Surrogate-model predictions

ML-r²SCAN+rVV10 predicts that I41/amd Sn(100) on P63/mmc WSe2(0001) (remark: this method failed a lab check: work of separation) has a work of separation of 0.4 J/m².
ML-r²SCAN+rVV10 gives a tetragonal V5Si3(100)/hexagonal Hf(10-10) stack a work of separation of 4.3 J/m².
ML-r²SCAN+rVV10 gives a hexagonal GaN(11-20)/tetragonal BaO2(001) stack a work of separation of 1.4 J/m².
ML-r²SCAN+rVV10 predicts that a cubic FeSi(100)/hexagonal AlN(0001)A stack has a work of separation of 2.6 J/m².
ML-r²SCAN+rVV10 gives Pm-3n Mo3Ga(100) on P41212 SiO2(001) (remark: this method failed a lab check: work of separation) a work of separation of 3.2 J/m².
ML-r²SCAN+rVV10 gives a tetragonal Gd2BiO2(101)/trigonal PdTe2(0001) stack a work of separation of 0.9 J/m².
ML-r²SCAN+rVV10 gives P63/mmc Be(0001) on Pmmn Ag3Sn(100) a work of separation of 1.9 J/m².
ML-r²SCAN+rVV10 gives a cubic LaPd3(110)/SiO2(100) (P41212) stack (remark: this method failed a lab check: work of separation) a work of separation of 2.5 J/m².
ML-r²SCAN+rVV10 gives Pm-3m HoTl(111) on P42/mnm IrO2(110) a work of separation of 4.5 J/m².
ML-r²SCAN+rVV10 gives a cubic Ge(100)/tetragonal SnO(001) stack a work of separation of 0.7 J/m².
ML-r²SCAN+rVV10 predicts that a hexagonal Ta4AlC3(0001)/orthorhombic Ge2ON2(110) stack (remark: this method failed a lab check: work of separation) has a work of separation of 3 J/m².
ML-r²SCAN+rVV10 predicts that Imm2 Cu2GeTe3(010) on Ccce AuSn4(001) has a work of separation of 0.6 J/m².
ML-r²SCAN+rVV10 gives a cubic Ca(110)/hexagonal YCuO2(11-20) stack (remark: this method failed a lab check: work of separation) a work of separation of 1.3 J/m².
ML-r²SCAN+rVV10 predicts that Pb(001) on Li2SiO3(100) (lithium metasilicate structure) (remark: this method failed a lab check: a work of adhesion's change between two substrates) has a work of separation of 0.3 J/m².
ML-r²SCAN+rVV10 gives a hexagonal Pt2Ge(10-11)/tetragonal Bi2O2Te(101) stack (remark: this method failed a lab check: work of separation) a work of separation of 1.2 J/m².
ML-r²SCAN+rVV10 predicts that a cubic Co(100)/tetragonal MnF2(101) stack (remark: this method failed a lab check: work of separation) has a work of separation of 0.9 J/m².
ML-r²SCAN+rVV10 predicts that a hexagonal MgB2(10-11)/cubic MgAu(100) stack has a work of separation of 2.1 J/m².
ML-r²SCAN+rVV10 predicts that an orthorhombic La2TiO5(001)/cubic Mg2Si(111) stack has a work of separation of 1.4 J/m².
ML-r²SCAN+rVV10 gives a hexagonal Ta5N6(0001)/cubic Pb(100) stack a work of separation of 2 J/m².
ML-r²SCAN+rVV10 gives the TaB(101)/Cu(111) interface (remark: this method has passed no lab check, and failed one on pairs that react) a work of separation of 3.3 J/m².
ML-r²SCAN+rVV10 predicts that an orthorhombic PdGe(101)/orthorhombic YGe(001) stack has a work of separation of 1.9 J/m².
ML-r²SCAN+rVV10 gives a cubic YPt2(110)/monoclinic Pt3Si(10-1) stack a work of separation of 4 J/m².
ML-r²SCAN+rVV10 gives a cubic Ni3Ge(100)/cubic K3OI(100) stack (remark: this method failed a lab check: work of separation) a work of separation of 1.6 J/m².
ML-r²SCAN+rVV10 gives a cubic Cs2GeF6(111)/rhombohedral CaSnO3(0001) stack a work of separation of 0.5 J/m².
ML-r²SCAN+rVV10 gives a cubic HoTe(100)/hexagonal NdGa2(0001) stack a work of separation of 1.6 J/m².
ML-r²SCAN+rVV10 predicts that the ZnAl2O4(001)/TiN(001) interface (remark: this method failed a lab check: a work of adhesion's change between two substrates) has a work of separation of 2.4 J/m².
ML-r²SCAN+rVV10 gives La(111) on ZrSiO4(100) (zircon structure) (remark: this method failed a lab check: a work of adhesion's change between two substrates) a work of separation of 1.6 J/m².
ML-r²SCAN+rVV10 predicts that a rhombohedral LiPb(10-11)/tetragonal Ni2B(211) stack has a work of separation of 2.2 J/m².
ML-r²SCAN+rVV10 gives a cubic LaRh2(110)/orthorhombic Si2N2O(100) stack (remark: this method failed a lab check: work of separation) a work of separation of 3 J/m².
ML-r²SCAN+rVV10 gives P63/mmc Ti2AlC(0001) on R-3m B13C2(01-15) a work of separation of 4.9 J/m².
ML-r²SCAN+rVV10 predicts that Pb(111) on MgWO4(−111) (wolframite structure) (remark: this method failed a lab check: a work of adhesion's change between two substrates) has a work of separation of 0.4 J/m².
ML-r²SCAN+rVV10 predicts that Pnma SrZnO2(001) on Fm-3m CeO2(111) has a work of separation of 1.7 J/m².